According to ML-GW (G₀W₀@r2SCAN), Nd3CuSnS7 (P6_3) (remark: 4f levels left out) has an estimated VBM–CBM gap of 2.71 eV.